# Approximate values from a learned model (not simulated directly)

Sc2Pt3MgSi4 (space group C2/m) was studied in ML-r2SCAN meta-GGA, where its least unscreened plasma energy over polarisations equals 3.01 eV.